Estimates for ideal, clean interfaces

{"compound": "AuSn(0001) on top of Cr5B3(112)", "method": "ML-predicted r²SCAN+rVV10", "work per unit area to separate the interface into two free surfaces [J/m²]": 3.22}
{"compound": "VSi2(0001) (C40 structure)–Pb(111) interface", "method": "ML-predicted r²SCAN+rVV10", "remark": "this method has passed no lab check, and failed one on pairs that react", "reversible work per unit area to separate the interface into two free surfaces [J/m²]": 1.42}
{"compound": "ZrC(100) on top of Cu2ZnSnS4(001)", "method": "ML-predicted r²SCAN+rVV10", "remark": "this method failed a lab check: work of separation", "work per unit area to separate the interface into two free surfaces [J/m²]": 1.45}
{"compound": "F-43m GaP(111)B on P-3m1 CaI2(0001)", "method": "ML-predicted r²SCAN+rVV10", "work per unit area to separate the interface into two free surfaces [J/m²]": 0.2}